RhGa2S3 [C2/m], (20-1) surface / ML-DFT-LDA / VBM depth below vacuum 5.26 eV
TlSc5S8(31-1) surface [C2/m, No. 12] / ML-r2SCAN+rVV10 / VBM depth below vacuum 5.82 eV
CsMgBi [P213], (412) surface / ML-r²SCAN / VBM depth below vacuum 2.85 eV
Sr2WN3(100) surface [P-1, No. 2] / ML-r²SCAN / VBM depth below vacuum 1.99 eV
NaInPtO4(001) surface [P21/c, No. 14] / ML-r²SCAN / VBM depth below vacuum 3.12 eV
MnIn2Te3Se(103) surface [Pmm2, No. 25] / ML-r2SCAN+rVV10 / VBM depth below vacuum 5.57 eV
Ca3(VO4)2 [C2/c], (10-1) surface / ML-r²SCAN / VBM depth below vacuum 6.90 eV
Ga2AlAsS3(010) surface [Cm, No. 8] / ML-r2SCAN+rVV10 / VBM depth below vacuum 5.99 eV
SrHf2O2N2 [P1], (001) surface / ML-r²SCAN / VBM depth below vacuum 3.90 eV
BaTiTeO6(100) surface [I-4, No. 82] / ML-r²SCAN / VBM depth below vacuum 6.98 eV
CaGd2O5(100) surface [P-1, No. 2] / ML-r2SCAN+rVV10 / VBM depth below vacuum 5.09 eV
Cs5Mn2BF12 [P21/c], (010) surface / ML-r2SCAN+U / VBM depth below vacuum 4.14 eV
NaTlF4(10-10) surface [P63mc, No. 186] / ML-r²SCAN / VBM depth below vacuum 8.86 eV
Tl2Zn2(SeO4)3 [P213], (221) surface / ML-r²SCAN / VBM depth below vacuum 6.92 eV
Al(ClO3)3(10-10) surface [P63, No. 173] / ML-r2SCAN+rVV10 / VBM depth below vacuum 8.44 eV
As2SeO6 [P21212], (001) surface / ML-r2SCAN+rVV10 / VBM depth below vacuum 7.03 eV
KGa4CN3(010) surface [Pmm2, No. 25] / ML-r²SCAN / VBM depth below vacuum 1.23 eV
Ca2SeO(10-14) surface [R-3m, No. 166] / ML-r2SCAN+rVV10 / VBM depth below vacuum 4.36 eV
SrSe2O6(0001) surface [P-31m, No. 162] / ML-r2SCAN+rVV10 / VBM depth below vacuum 4.34 eV
TiSi7O8(120) surface [Pna21, No. 33] / ML-r2SCAN+D4 / VBM depth below vacuum 4.76 eV
SiGe2S4 [P42/m], (110) surface / ML-r2SCAN+rVV10 / VBM depth below vacuum 5.78 eV
MgTe2(100) surface [Pa-3, No. 205] / ML-r2SCAN+rVV10 / VBM depth below vacuum 5.34 eV
MgZrMo3O12(150) surface [Ibam, No. 72] / ML-r²SCAN / VBM depth below vacuum 8.13 eV
MoS3(010) surface [Pnma, No. 62] / ML-r²SCAN / VBM depth below vacuum 5.41 eV
RbCsTe(001) surface [P4/nmm, No. 129] / ML-r2SCAN+rVV10 / VBM depth below vacuum 3.13 eV
InGa3P4 [Pmn21], (010) surface / ML-r²SCAN / VBM depth below vacuum 5.42 eV
Ca2Rh3O8 [C2/m], (31-1) surface / ML-r²SCAN / VBM depth below vacuum 5.21 eV
LaAl3Te6(110) surface [C2/c, No. 15] / ML-r2SCAN+rVV10 / VBM depth below vacuum 5.63 eV
RbBaBi(001) surface [P4/nmm, No. 129] / ML-r²SCAN / VBM depth below vacuum 2.47 eV
RbCl(0001) surface [R-3m, No. 166] / ML-r²SCAN / VBM depth below vacuum 6.48 eV
CsAs2S3 [Pmmn], (001) surface / ML-r²SCAN / VBM depth below vacuum 4.70 eV
Ag3CrO4Cl(001) surface [P4/nmm, No. 129] / ML-r²SCAN / VBM depth below vacuum 6.55 eV